Machine-learning estimates, not calculations

With ML-estimated r²SCAN+rVV10, we obtain for a Ni₃Se₂(10-11)/AlAs(110) stack (remark: this method failed a lab check: work of separation) a work of separation (WoS) of 0.75 J m⁻².
Calculations on a Ti₆Ge₅(110)/hexagonal GaN(10-10) stack with ML-estimated r²SCAN+rVV10 (remark: this method failed a lab check: work of separation) yield a work of separation (WoS) of 2.19 J m⁻².
Calculations on a SrPd₅(10-10)/YRh₂(111) stack with ML-estimated r²SCAN+rVV10 yield a work of separation (WoS) of 4.04 J m⁻².
Calculations on a Nb₄AlC₃(0001)/CaCd₂Sb₂(10-11) stack with ML-estimated r²SCAN+rVV10 (remark: this method failed a lab check: work of separation) yield a work of separation (WoS) of 2.19 J m⁻².
Calculations on P6/mmm NbAu2(10-10) on P63/mmc Ti(10-10) with ML-estimated r²SCAN+rVV10 yield a work of separation (WoS) of 4.72 J m⁻².
Calculations on an InP(110)/Nd₂O₂Te(103) stack with ML-estimated r²SCAN+rVV10 yield a work of separation (WoS) of 0.67 J m⁻².
With ML-estimated r²SCAN+rVV10, we obtain for a CrB(021)/Cu₃Sn(021) stack a work of separation (WoS) of 3.7 J m⁻².
Calculations on Cm InGa3N4(010) [wurtzite (11-20)] on Pnma GeSe(001) with ML-estimated r²SCAN+rVV10 yield a work of separation (WoS) of 0.58 J m⁻².